# Machine-learning estimates (not calculations)

Within ML-r2SCAN+rVV10 with HSE06 band edges, hexagonal Sc2O2S(0001)/tetragonal SnF4(001) is found to have a valence band offset (Sc2O2S relative to SnF4) of 5.22 eV.
Within ML-LDA, trigonal HfNb3C4 (space group P-3m1) is found to have a compression modulus of 312 GPa.